The following values are all machine-learning estimates of the named functional's results, rather than calculations or measurements. Some random noise has been added.

For the W-Ti pair (W_i–Ti_Ge) in α-germanium, the Eb for neutral defects (positive = bound) expected from ML-predicted hybrid DFT (HSE06) is 1.29 eV.
In ML-predicted hybrid DFT (HSE06), the E_bind for neutral pair from neutral constituents (isolated defects minus complex) associated with the B_i–Cu_i pair in zinc-blende GaSb is 1.3 eV.
The ML-predicted hybrid DFT (HSE06) functional places the pair binding energy (neutral defects, positive means attraction) for a complex of a substitutional Y dopant and a substitutional Nb dopant in diamond cubic Si at 3.9 eV.
Applied to an interface between TiN (rock salt) and Si(110) containing interstitial Ru (remark: an idealized interface), ML-predicted DFT (r2SCAN) gives the segregation energy (negative when the best interface site is more stable than a site inside the semiconductor) as about -2.84 eV.
ML-predicted DFT (r2SCAN) predicts the interface segregation energy (lowest-energy interface site minus semiconductor bulk site) for the W interstitial sitting between the VPt₃ film and the SiGe(100) surface (remark: an idealized interface) to be -3.1 eV.
Using ML-predicted hybrid DFT (HSE06), we find that the binding energy E_b (positive = bound) for neutral pair from neutral constituents for Au_i–Br_O in quartz (SiO2) (P3221, trigonal) is 2.78 eV.
In ML-predicted hybrid DFT (HSE06), the interstitial trapping energy associated with an interstitial Ti atom added to a single N4V defect in diamond-cubic Ge (Fd-3m) (remark: all defects neutral) is about 2.8 eV.
Entry for Sb on La's site next to interstitial Cu in rhombohedral LaAlO3 (R-3c): ML-predicted hybrid DFT (HSE06) complex binding energy (neutral pair from neutral constituents, energy cost of separating the pair) = about 2.4 eV.
Modelling the Cr_i–B_Ge pair in α-quartz germanium(IV) oxide (P3_121) with ML-predicted hybrid DFT (HSE06), one finds that the pairing energy (neutral pair from neutral constituents, positive means attraction) is about 5.97 eV.
